{"formula": "NdIr2Ge2", "sg": "I4/mmm", "xc": "ML-r2SCAN meta-GGA", "imaginary part of the interband dielectric function at 5 eV": 10}
{"formula": "Ta3AgAl2C", "sg": "Fd-3m", "xc": "ML-r2SCAN meta-GGA", "imaginary part of the interband dielectric function at 5 eV": 10}
{"formula": "Co2InSe2", "sg": "I4/mmm", "xc": "ML-r2SCAN+rVV10", "imaginary part of the interband dielectric function at 5 eV": 7.9}
{"formula": "Sr2Rh3PdGe4", "sg": "P-4m2", "xc": "ML-r2SCAN meta-GGA", "imaginary part of the interband dielectric function at 5 eV": 5.7}
{"formula": "Y2Ni3ZnSb4", "sg": "P-4m2", "xc": "ML-r2SCAN meta-GGA", "imaginary part of the interband dielectric function at 5 eV": 9}
{"formula": "YRhNiCu", "sg": "Pmmm", "xc": "ML-r2SCAN meta-GGA", "imaginary part of the interband dielectric function at 5 eV": 8.0}
{"formula": "Fe2OsAl", "sg": "P4_2/mmc", "xc": "ML-r2SCAN meta-GGA", "imaginary part of the interband dielectric function at 5 eV": 8.2}
{"formula": "SrCuIn6", "sg": "P4/mmm", "xc": "ML-r2SCAN meta-GGA", "imaginary part of the interband dielectric function at 5 eV": 3.2}
{"formula": "YIr3Si2", "sg": "P6/mmm", "xc": "ML-r2SCAN meta-GGA", "imaginary part of the interband dielectric function at 5 eV": 7.0}
{"formula": "La6SnP2Te3", "sg": "C2/m", "xc": "ML-r2SCAN+rVV10", "imaginary part of the interband dielectric function at 5 eV": 9}
{"formula": "Pd8ZnSb2", "sg": "Immm", "xc": "ML-r2SCAN meta-GGA", "imaginary part of the interband dielectric function at 5 eV": 5.5}
{"formula": "In4AuGeN", "sg": "Cmcm", "xc": "ML-r2SCAN meta-GGA", "imaginary part of the interband dielectric function at 5 eV": 5.0}
{"formula": "La6Tb3Mn2Cu3Ge3", "sg": "Cmcm", "xc": "ML-r2SCAN meta-GGA", "imaginary part of the interband dielectric function at 5 eV": 7.3}
{"formula": "Y2Rh5Sb2", "sg": "P4/mmm", "xc": "ML-r2SCAN meta-GGA", "imaginary part of the interband dielectric function at 5 eV": 7.8}
{"formula": "La2Ni3PdSn4", "sg": "P-4m2", "xc": "ML-r2SCAN meta-GGA", "imaginary part of the interband dielectric function at 5 eV": 9}
{"formula": "BaRh2PdC", "sg": "P4/mmm", "xc": "ML-r2SCAN meta-GGA", "imaginary part of the interband dielectric function at 5 eV": 6.9}